Within ML-hybrid DFT (HSE06), P replacing Si (PSi) in BaSi2O2N2 [Pbcn] (remark: further charges may be stable) is found to have a trap level E_t − E_v (0/+1) of 4.42 eV.

Within ML-HSE06 with spin-orbit coupling where it matters, averaged at 300 K, over all directions, ZrNp3TePb6S14 [P21/c] is found to have an avg. m_h* at the HSE06 level of 1.14 m0.

Within ML-r2SCAN, quasi-harmonic to first order, RhPtBi4 [P21/c] is found to have a r²SCAN orientation-averaged coefficient of linear thermal expansion at 300 K of 10.5 ppm/K.

KIBr4 [I4/mcm] was studied in ML-r2SCAN+rVV10, where its valence-band hole effective mass equals 7.8 m0.

Zn vacancy hopping in ordered Hg0.2Zn0.8Se [R3m] (ion charge: 2, path: the easiest) was studied in ML-r2SCAN on a learned potential's paths, where its E_mig equals 1.20 eV.

Within ML-r2SCAN+rVV10, CdBeS2 [P2_13] is found to have an estimated electronic band gap of 2.93 eV.

Within ML-DFT (r2SCAN), Rb3Y3Ni3NO12 [C2/m] (remark: without LO-TO splitting) is found to have a highest optical phonon frequency at Γ of 1113 cm⁻¹.

Within ML-r2SCAN, from the Fermi surface, CIr [Pnma] is found to have a direction-averaged plasma frequency of 4.52 eV.